Machine-learning estimates, not calculations

baddeleyite-type HfO2, Li interstitial paired with a single H interstitial at nearest-neighbour distance; estimated HSE06; pair binding energy at total charge -2: 0.06 eV
wurtzite GaN, nearest-neighbor pair of a Li_i interstitial and an extra, interstitial Cl atom; estimated HSE06; charge-conserving binding energy for Cl_i(0) + Li_i(+1) → Cl_i–Li_i(+1): 0.42 eV
4H-SiC, Cl_C-N_Si complex; estimated HSE06; defect-pair binding energy for Cl_C(+1) + N_Si(0) → Cl_C–N_Si(+1): 3.54 eV